These calculated values have been blurred a little, so none is exact

approximate HSE06 predicts that the O_i defect paired with an interstitial C atom at nearest-neighbour distance in 4H-SiC (P63mc) has a ε(0/-1) − E_V of 2.65 eV.